At the ML-r2SCAN+rVV10 with HSE06 band edges level, Fm-3m CeO2(110) on I-42d ZnGeP2(110) shows a valence offset (film less substrate) of -2.51 eV.